Be15 Co1 O16 [Cm], (010) facet; ML-r2SCAN meta-GGA; surface energy 1.5 J/m^2
Ge2 Mg1 Ni3 [P6mm]; ML-r2SCAN meta-GGA; ΔE_f -0.3 eV per atom
Mg1 O18 V13 [P1]; ML-r2SCAN+U+rVV10 and HSE06; high-frequency dielectric constant ε_∞ 6.8
Ba2SrLuNpO7 [Fm-3m], at 300 K; ML-r2SCAN meta-GGA; isotopically pure lattice thermal conductivity 2.6 W m⁻¹ K⁻¹
Zr2Ru3SbAs [R3m]; ML-r2SCAN meta-GGA; ΔE_f -0.7 eV per atom
Ca1 Ga1 O5 Te1 [C2/c]; ML-HSE06 hybrid DFT; predicted E_g 0.0 eV
Er1 Si1 [Pnma], (010) facet; an ML model of the study of adsorption in HSE06+D4 (starting from r2SCAN's structures); HSE06-D4 E_ad of O -2.3 eV
non-crystalline GePTeS (atomic ratio Ge:P:Te:S = 29:9:57:5); ML-r2SCAN+rVV10 (remark: a learned potential made the glass); ρ 5.1 g/cm^3
CoS2O6F2 [P-3]; ML-r2SCAN+U+rVV10; hole effective mass m_p* 8 m0
a-Sn0.41Al0.39Ga0.2Ox; ML-r2SCAN+rVV10 (remark: a learned potential made the glass); ρ 5.3 g/cm^3
a-ZrSiHfTiOx (Zr:Si:Hf:Ti = 42:29:23:6); ML-r2SCAN+rVV10 (remark: a learned potential made the glass); ρ 5.3 g/cm^3
Nb1 O12 P2 Pr1 S1 [Cc], (010) facet; ML-r2SCAN+rVV10; surface energy 1.0 J/m^2